A fitted model's guesses for known or invented materials (not simulated directly).

ML-DFT (r2SCAN) gives the (10-10) surface plane of Mo3NbHfS9 (P3m1) a workfunction of 5.12 eV.
ML-DFT (r2SCAN) predicts that YSb3Se6 (P21/m) has a hole eff. mass of 0.92 m₀.